crystal  symmetry  theory  static dielectric constant
Y6V4Ni5O24  P21/c  ML-PBEsol+U  19
ordered Mg0.5Cd0.5Te  Pna21  ML-HSEsol  8
YBaTiSnO6  R3m  ML-r²SCANh  34
SrMg2Ni2PbF12  P21  ML-r²SCAN+U and HSE06  10
Ca2ZrSnSi2O10  P21/c  ML-r2SCAN  14
La2Gd2Cu2SnO10  P21/c  ML-r²SCAN+U, with HSE06's ε∞  21
Ga2AlP3  Imm2  ML-r²SCANh  10
Li16Be8Si7GeO32  P4  ML-r²SCAN+U  7
Cs2NaCaHoThBr12  Pm  ML-r²SCAN and r²SCAN+rVV10  7
BaHAsS3  Cc  ML-r²SCAN and r²SCAN+rVV10  9
PbFe(PO4)2  Pmn21  ML-r²SCAN+U and HSE06  15
Ti3Sn2O10  P-421m  ML-r²SCAN and r²SCAN+rVV10  131
MgSnSb2  P-4  ML-r²SCAN and r²SCAN+rVV10  14
BaPo2H10  C2/c  ML-r²SCAN and r²SCAN+rVV10  11
Ta2TiInGaO10  P1  ML-HSE06  33
CsNa7Lu10ZnO20  C2/m  ML-r2SCAN  16
Na2P3SO7  P-6m2  ML-r²SCANh  5.0
Pb4FeSb6S14  P21/c  ML-HSEsol  44
Eu4OBr6  P63mc  ML-r²SCAN and r²SCAN+rVV10  9
ordered Ra2BaHf2.5Ti0.5O9  Amm2  ML-r2SCAN  41
LiWO3  P-1  ML-r2SCAN  15
Li6Si2S7  P-421m  ML-r2SCAN  8
Tl2InGaO6  C2/c  ML-r2SCAN  19
C8H12NiK2N12  R-3  ML-r²SCAN and r²SCAN+rVV10  4.3